Estimates, from a fitted model

Columns: ML-estimated linear thermal expansion coefficient [10⁻⁶ K⁻¹]; ML-estimated θ_D [kelvins]; ML-estimated enthalpy of formation [eV/atom]; ML-estimated compression modulus [GPa]; ML-estimated thermal conductivity κ [W/(m K)]
RuSZr₂ (No. 194): 8.4, 322, -1.1, 160, 12.8